Estimated by a model fitted to DFT

interface between Au(001) and Ti2N(101) by ML-estimated r2SCAN+rVV10 (remark: this method has passed no lab check, and failed one on pairs that react) => work of separation (WoS) 3.2 J m⁻²
Fe(110) on NaTaO3(001) (orthorhombic perovskite structure) by ML-estimated r2SCAN+rVV10 (remark: this method failed a lab check: a work of adhesion's change between two substrates) => work of separation (WoS) 1.45 J m⁻²
interface between Nb(110) and VB(111) by ML-estimated r2SCAN+rVV10 (remark: this method has passed no lab check, and failed one on pairs that react) => work of separation (WoS) 4.73 J m⁻²
interface between Sr(111) and Ti-terminated PbTiO3(100) by ML-estimated r2SCAN+rVV10 (remark: this method failed a lab check: a work of adhesion's change between two substrates) => work of separation (WoS) 2.31 J m⁻²
tetragonal CuAu(110)/cubic CdTe(110) interface by ML-estimated r2SCAN+rVV10 (remark: this method failed a lab check: work of separation) => work of interfacial separation 1 J m⁻²
fcc Rh(100)/rhombohedral Y2C(0001) interface by ML-estimated r2SCAN+rVV10 => work of interfacial separation 4.17 J m⁻²
I4/mmm Hf3Te2(001) on Pnma Pt2Ge3(100) by ML-estimated r2SCAN+rVV10 => work of interfacial separation 0.9 J m⁻²
hexagonal C(0001)/cubic CaTe(100) interface by ML-estimated r2SCAN+rVV10 (remark: this method failed a lab check: work of separation) => work of interfacial separation 0.23 J m⁻²
cubic Li2Se(111)/hexagonal ZnS(10-10) interface by ML-estimated r2SCAN+rVV10 => work of interfacial separation 0.45 J m⁻²
TiAl(101) on WO3(−101) (monoclinic tungsten trioxide structure) by ML-estimated r2SCAN+rVV10 (remark: this method failed a lab check: a work of adhesion's change between two substrates) => work of separation (WoS) 1.81 J m⁻²
anti-ThCr2Si2-type Gd2BiO2(001)/trigonal BaMg2As2(0001) interface by ML-estimated r2SCAN+rVV10 (remark: this method failed a lab check: work of separation) => work of interfacial separation 1.16 J m⁻²
C15 LuIr2(100)/cubic LiZn(111) interface by ML-estimated r2SCAN+rVV10 => work of interfacial separation 2.94 J m⁻²
cubic MgAg(110)/hexagonal Ru(0001) interface by ML-estimated r2SCAN+rVV10 => work of interfacial separation 3.09 J m⁻²
interface between In(101) and Al-terminated Nb2AlC(0001) by ML-estimated r2SCAN+rVV10 (remark: this method has passed no lab check, and failed one on pairs that react) => work of separation (WoS) 1.8 J m⁻²
M'-GdTaO4(010)/orthorhombic ZrGeTe4(010) interface by ML-estimated r2SCAN+rVV10 => work of interfacial separation 0.25 J m⁻²
P42/mnm SnO2(110) on Pnma SrIn2O4(001) by ML-estimated r2SCAN+rVV10 => work of interfacial separation 1.31 J m⁻²
F-43m ZnS(110) on I-42d CaGeN2(001) by ML-estimated r2SCAN+rVV10 => work of interfacial separation 1.3 J m⁻²
orthorhombic Sc2S3(001)/PuBr3-type DyCl3(001) interface by ML-estimated r2SCAN+rVV10 => work of interfacial separation 0.32 J m⁻²
cubic Ag2O(110)/orthorhombic InS(100) interface by ML-estimated r2SCAN+rVV10 => work of interfacial separation 0.83 J m⁻²
wurtzite-stannite Cu2MgSiSe4(010)/orthorhombic Ag3PS4(010) interface by ML-estimated r2SCAN+rVV10 => work of interfacial separation 0.69 J m⁻²
L10 NbIr(101)/tetragonal Nb4N5(100) interface by ML-estimated r2SCAN+rVV10 => work of interfacial separation 2.72 J m⁻²
P-3m1 ZrSe2(0001) on I4/mmm Sr4As2O(001) by ML-estimated r2SCAN+rVV10 => work of interfacial separation 0.64 J m⁻²
P63/mmc PtSn(10-10) on P6/mmm BaAg5(10-10) by ML-estimated r2SCAN+rVV10 => work of interfacial separation 1.53 J m⁻²
cubic La(100)/rhombohedral BaSnF6(10-10) interface by ML-estimated r2SCAN+rVV10 (remark: this method failed a lab check: work of separation) => work of interfacial separation 2.82 J m⁻²
Pm-3m FeNi3(100) on Fm-3m BaTe(100) by ML-estimated r2SCAN+rVV10 (remark: this method failed a lab check: work of separation) => work of interfacial separation 1.39 J m⁻²
P21212 Pd7Se4(110) on Pnma Ir2Si(001) by ML-estimated r2SCAN+rVV10 => work of interfacial separation 2.84 J m⁻²
CsCl-type NdCd(100)/L21 Co2FeSi(100) interface by ML-estimated r2SCAN+rVV10 => work of interfacial separation 3.87 J m⁻²
tetragonal CuAl2(211)/hexagonal Be(10-10) interface by ML-estimated r2SCAN+rVV10 => work of interfacial separation 2.62 J m⁻²
interface between Na(110) and PdSi(111) by ML-estimated r2SCAN+rVV10 (remark: this method has passed no lab check, and failed one on pairs that react) => work of separation (WoS) 1.44 J m⁻²
cubic Mo3Si(110)/tetragonal Sn(110) interface by ML-estimated r2SCAN+rVV10 => work of interfacial separation 3.57 J m⁻²
interface between TiAl(101) and Ta2Si(112) by ML-estimated r2SCAN+rVV10 (remark: this method has passed no lab check, and failed one on pairs that react) => work of separation (WoS) 3.69 J m⁻²
I4/mmm Ca4P2O(110) on Pmn21 Cu2ZnSiS4(010) by ML-estimated r2SCAN+rVV10 => work of interfacial separation 0.76 J m⁻²